Surrogate-model predictions

A complex of Sb on the Zn site and an extra, interstitial O atom in wurtzite ZnO was studied in surrogate HSE06 (remark: shallow levels aren't counted), where its transition level above valence band (+2/+1) equals 1.47 eV. Substitutional C on the N sublattice next to Mn at an Al site in wurtzite AlN (space group P63mc) was studied in ML-estimated HSE06 (remark: shallow levels aren't counted), where its transition level above valence band (0/-1) equals 2.3 eV. Within ML-estimated HSE06, Be substituting for Hf next to Li at a Hf site in m-HfO2 (remark: shallow levels aren't counted) is found to have a position of the +1/0 level above the VBM of 0.65 eV. A vanadium interstitial defect paired with Ti at the Ca position in fluorite CaF2 was studied in estimated HSE (remark: shallow levels aren't counted), where its transition level above valence band (+2/+1) equals 5.67 eV. Within surrogate HSE06, In on Be's site next to interstitial H in bromellite (BeO) (remark: shallow levels aren't counted) is found to have a transition level above valence band (0/-2) of 8.3 eV. Within ML-HSE06, the Ta_Ga-Li_i pair in zinc-blende GaAs (remark: shallow levels aren't counted) is found to have a ε(+3/+2) referenced to the valence band edge of 0.3 eV. Si on O's site next to Sr on Zr's site in monoclinic ZrO2 (space group P21/c) was studied in ML-predicted HSE06 (remark: shallow levels aren't counted), where its thermodynamic +4/+2 level above the valence band equals 2.66 eV. An extra C atom between lattice sites adjacent to substitutional Zr on the Y site in C-type Y2O3 was studied in ML-predicted HSE06 (remark: shallow levels aren't counted), where its ε(+5/+3) referenced to the valence band edge equals 2 eV. The nearest-neighbour configuration of Al at a site normally held by Si and Ru on the Si sublattice in 4H-SiC was studied in ML-predicted HSE06 (remark: shallow levels aren't counted), where its ε(+1/0) − E_V equals 1.3 eV. The Re_Ga-Be_i pair in hexagonal GaN was studied in ML-estimated HSE06 (remark: shallow levels aren't counted), where its transition level for +5/+4 relative to the VBM equals 0.06 eV. Within estimated HSE06, a complex of a Cl_Sb substitution and substitutional N on the Sb sublattice in zinc-blende GaSb (remark: shallow levels aren't counted) is found to have a transition level for +2/+1 relative to the VBM of 0.28 eV. One Zn atom in place of a host Zr atom paired with Ta on the Zr sublattice at nearest-neighbour distance in Hf0.5Zr0.5O2 in hafnia's polar orthorhombic form, with Hf and Zr in alternate (001) planes was studied in surrogate HSE06 (remark: shallow levels aren't counted), where its transition level above valence band (+2/+1) equals 0.45 eV. The Cr interstitial next to substitutional Be on the In site in bixbyite In2O3 was studied in ML-HSE06 (remark: shallow levels aren't counted), where its transition level for +3/+2 relative to the VBM equals 0.38 eV. Within ML-estimated HSE06, the nearest-neighbour configuration of a single Ti atom replacing W and the N-on-S substitution in 2H-WS2 (space group P63/mmc) (remark: shallow levels aren't counted) is found to have a E(-2/-3) − E_VBM of 1.41 eV. Re on La's site next to Sn on La's site in rhombohedral LaAlO3 was studied in ML-predicted HSE06 (remark: shallow levels aren't counted), where its (+5/+4) level measured from the valence band maximum equals 1.19 eV. Within ML-HSE06, the first-neighbour pair formed by one Fe atom in an interstitial position and one Cl atom in an interstitial position in zinc-blende ZnS (space group F-43m) (remark: shallow levels aren't counted) is found to have an energy of the +1/0 transition above the valence band top of 1.36 eV. Within surrogate HSE06, Ca on Ga's site next to interstitial F in InGaZnO4 (space group P2/m) (an ordered alloy) (remark: shallow levels aren't counted) is found to have a transition level above valence band (-1/-2) of 1.38 eV. Within surrogate HSE06, the nearest-neighbour configuration of the Cl-on-C substitution and a single Sb atom replacing C in diamond (remark: shallow levels aren't counted) is found to have a thermodynamic 0/-1 level above the valence band of 3.59 eV. The Ta_W-Mn_i complex in bulk 2H-WSe2 was studied in ML-predicted HSE06 (remark: shallow levels aren't counted), where its location of ε(+1/0) above the valence band edge equals 1.23 eV. Hf substituting for Si next to the Ta-on-Si substitution in β-Si3N4 (space group P63/m) was studied in estimated HSE06 (remark: shallow levels aren't counted), where its ε(0/-1) above the valence band maximum equals 4.14 eV. Within ML-predicted HSE06, substitutional S on the N site and a single Nb atom replacing B on neighbouring sites in bulk hexagonal BN (remark: shallow levels aren't counted) is found to have a transition level above valence band (0/-1) of 4 eV. A single N interstitial paired with substitutional In on the Ge site at nearest-neighbour distance in diamond-cubic Ge was studied in surrogate HSE06 (remark: shallow levels aren't counted), where its 0/-1 level, VBM-referenced equals 0.66 eV. La on Mo's site next to N on S's site in 2H-MoS2 (space group P63/mmc) was studied in ML-estimated HSE06 (remark: shallow levels aren't counted), where its position of the -1/-2 level above the VBM equals 0.93 eV. Within ML-HSE06, a complex of the C interstitial and the O vacancy at nearest-neighbour separation in anatase TiO2 (space group I41/amd) (remark: shallow levels aren't counted) is found to have a +6/+4 level, VBM-referenced of 2.52 eV. Within ML-predicted HSE06, an As atom occupying an O site paired with a N interstitial in α-Al2O3 (remark: shallow levels aren't counted) is found to have a +3/+2 level, VBM-referenced of 1.41 eV. A defect pair of an interstitial vanadium atom and a Sc vacancy defect in cubic Sc2O3 was studied in ML-hybrid DFT (HSE06) (remark: shallow levels aren't counted), where its acceptor ionization energy (0/−) equals 3.59 eV. Within ML-estimated HSE06, an Al atom occupying a B site next to a vacant B site in cubic BAs (remark: shallow levels aren't counted) is found to have a ε(-1/-2) referenced to the valence band edge of 1.18 eV. Within surrogate HSE06, the As_Si-Nb_Si pair in quartz (SiO2) (space group P3221) (remark: shallow levels aren't counted) is found to have a transition level above valence band (0/-1) of 5.69 eV. Within ML-estimated HSE06, interstitial N as a nearest neighbour of interstitial Mn in diamond cubic Si (remark: shallow levels aren't counted) is found to have a ε(+1/0) − E_V of 0.6 eV. An extra K atom between lattice sites immediately neighbouring Hf at a site normally held by Ge in alpha-quartz GeO2 (space group P3121) was studied in ML-predicted HSE06 (remark: shallow levels aren't counted), where its +1/-1 ionization level above the VBM equals 4.81 eV. Substitutional O on the Sn sublattice next to an extra, interstitial Cu atom in rutile SnO2 was studied in ML-estimated HSE06 (remark: shallow levels aren't counted), where its +3/+2 thermodynamic level (from VBM) equals 0.39 eV. Within ML-HSE06, the S-on-O substitution directly beside one N atom in an interstitial position in rock-salt MgO (remark: shallow levels aren't counted) is found to have a ε(0/-1) referenced to the valence band edge of 3.18 eV.